These calculated values have been blurred a little, so none is exact.

Next is O_i at the Ge/Si(001) heterointerface (1.69×10¹⁴ atoms/cm²) (remark: a nearly equal site gives another shift), where approximate HSE06 puts the energy change on moving the impurity from bulk germanium to the interface at -1.7 eV.
At the approximate HSE06 level, the change in the band discontinuities ΔEv and ΔEc (Al0.25Ga0.75As minus GaAs) for interfacial As-site N in the Al0.25Ga0.75As/GaAs(001) heterostructure (1.56×10¹⁴ atoms/cm²) is 0.1 eV.
Our approximate r2SCAN estimate of the metastable transition level ε(2+/+) measured from the VBM for a pair made of O substituting for P and O substituting for P in zinc-blende GaP is about 0.23 eV.
The value we adopt for the approximate r2SCAN+rVV10 with HSE06 band edges valence band lineup (PtTeS measured from PtS2) of a bilayer with PtS2 on top of PtTeS (remark: this method failed a lab check: barrier for holes) is about 0.08 eV.
